Approximate values from a learned model for possibly hypothetical materials (not calculations):

Compound	Symmetry	Method	Modulus of rigidity (G) [GPa]
CaCuP2O7	No. 14	ML-r2SCAN	44.8
Ta4YC2P	P-6m2	ML-r2SCAN	124
La11Ge9Ir21Pt	No. 8	ML-r2SCAN	61
Tl2SrTi2O6	No. 139	ML-PBEsol	31.7
Li2MnCl4	No. 42	ML-r2SCAN+rVV10	14.3
SrAu6In4	No. 174	ML-r2SCAN	16.4
Hf4ScSbRu8	No. 12	ML-r2SCAN	102
VFe2Ir5Pt10	Cmmm	ML-r2SCAN	122
Y2Te	No. 62	ML-r2SCAN+rVV10	33.7
ZrCoGe2	No. 225	ML-r2SCAN	45.9
MgU7Si9Pd5W7	P2	ML-r2SCAN	70
WSi2O4	No. 160	ML-r2SCAN+rVV10	42.2
Ag5Nd4Si4O16F	No. 82	ML-r2SCAN+rVV10	36.5
Cs11Sb3O13	P1	ML-r2SCAN	8.4
VB2O4	No. 14	ML-r2SCAN+U+rVV10	126
TbDy2Rh	No. 62	ML-r2SCAN	22.6
Sc2CrAgC	No. 123	ML-r2SCAN	78
ZrReO4	No. 61	ML-r2SCAN	105
Y2Bi4P8Te	P21	ML-r2SCAN	24.7
LiRu2B2	Cmmm	ML-r2SCAN	103
Zr6AgIn5	No. 65	ML-LDA	51
Cs3LaBi2Se6	P-1	ML-r2SCAN+rVV10	13.2
Tb2Tc3Ga	No. 194	ML-r2SCAN	47.5
MoFe42Si13As2	No. 107	ML-r2SCAN+rVV10	79